Surrogate-model predictions

α-Al2O3, Be on the Al site next to Cd in place of one Al atom by ML-estimated HSE06 (remark: shallow levels aren't counted) -> -1/-2 level relative to the VBM 1.9 eV
HfZrO4 (Pc), complex of substitutional Ag on the Hf sublattice and C replacing a Hf atom, an ordered alloy by estimated HSE06 (remark: shallow levels aren't counted) -> thermodynamic -1/-2 level above the valence band 1.75 eV